Machine-learning estimates, not calculations

Q: What does surrogate HSE give for a complex of hafnium-site titanium and a nickel interstitial defect in monoclinic HfO₂?
A: The binding energy ((Ti_Hf-Niᵢ)[0] formed from Ti_Hf[0] + Niᵢ[0], positive if bound) is 0.58 eV.